Calculated results with some random noise added

With approximate HSE, we obtain for a defect pair of substitutional Ta on the Hf site and substitutional Y on the Hf site (Ta_Hf–Y_Hf) in polar orthorhombic hafnium oxide (space group No. 29) a binding energy (positive if they attract) (Ta_Hf(+1) + Y_Hf(-1) → Ta_Hf–Y_Hf(0)) of 0.62 eV.